Neural-network predictions for possibly hypothetical materials.

CrPd2Au [P4/mmm] | ML-DFT-r2SCAN | plasma frequency ωp 4.7 eV
BaIn4Sn3 [P4/mmm] | ML-DFT-r2SCAN | plasma frequency ωp 4.9 eV
Th3Ge3Cu2 [Cmcm] | ML-DFT-r2SCAN | plasma frequency ωp 2.2 eV
Ta3Nb4Pd [Pmmm] | ML-DFT-r2SCAN | plasma frequency ωp 5.3 eV
La4Al3Si [Fmmm] | ML-DFT-r2SCAN | plasma frequency ωp 2.1 eV
IrCu5Ga2 [C2/m] | ML-DFT-r2SCAN | plasma frequency ωp 5.3 eV
YNi4O7 [P-4m2] | ML-r2SCAN+U | plasma frequency ωp 1.6 eV
CaAgGa4 [Cmcm] | ML-DFT-r2SCAN | plasma frequency ωp 5.2 eV
Sc4C2F3 [P-3m1] | ML-r2SCAN+rVV10 | plasma frequency ωp 2.7 eV
Nb2Pt3Au2 [P21/m] | ML-r2SCAN+rVV10 | plasma frequency ωp 3.4 eV
CaY3Ir [P2_1/m] | ML-DFT-r2SCAN | plasma frequency ωp 1.8 eV
Hf16Mg3Ir9Ru4 [Pm] | ML-DFT-r2SCAN | plasma frequency ωp 2.4 eV
Ni3Ta(PO4)4 [C2] | ML-r2SCAN+U | plasma frequency ωp 0.4 eV
Sc5InSi5AgPd8 [P4/mmm] | ML-DFT-r2SCAN | plasma frequency ωp 3.6 eV
Ca3Cu2In7 [R-3m] | ML-DFT-r2SCAN | plasma frequency ωp 5.2 eV
HfTaB2 [Amm2] | ML-r2SCAN+rVV10 | plasma frequency ωp 5.1 eV
Ac4SrAsSe2 [P2/m] | ML-r2SCAN+rVV10 | plasma frequency ωp 2.7 eV
Hf5NbC6 [P-3m1] | ML-DFT-r2SCAN | plasma frequency ωp 4.1 eV
SrSc4 [I4/m] | ML-DFT-r2SCAN | plasma frequency ωp 1.7 eV
La4Mg2Zr6Ti3Pd9 [I4/m] | ML-DFT-r2SCAN | plasma frequency ωp 2.1 eV
YHfPt4Si2 [Amm2] | ML-DFT-r2SCAN | plasma frequency ωp 3.4 eV
SrNi6Al3 [P2_1/m] | ML-DFT-r2SCAN | plasma frequency ωp 2.8 eV
Sr3LaB4Mo3F8 [R3m] | ML-DFT-r2SCAN | plasma frequency ωp 2.0 eV
Ba2Al9Zn3Ag24Rh [P1] | ML-DFT-r2SCAN | plasma frequency ωp 3.8 eV
TiTaN2 [P4/mmm] | ML-r2SCAN+rVV10 | plasma frequency ωp 9.5 eV
Ta3In2 [R-3c] | ML-DFT-r2SCAN | r2SCAN plasma frequency 3.2 eV
ThOs4B4 [P4_2/n] | ML-DFT-r2SCAN | plasma frequency ωp 2.0 eV
ScMn6Si6 [R-3] | ML-DFT-r2SCAN | plasma frequency ωp 1.7 eV
Y5AuGa4 [P4/mmm] | ML-DFT-r2SCAN | plasma frequency ωp 3.3 eV
Sr5Pt2Ga5 [C2/m] | ML-DFT-r2SCAN | plasma frequency ωp 3.1 eV
YFe5B2 [P4/mmm] | ML-DFT-r2SCAN | plasma frequency ωp 3.5 eV
Ca6P3O2 [I4/mmm] | ML-r2SCAN+rVV10 | plasma frequency ωp 1.8 eV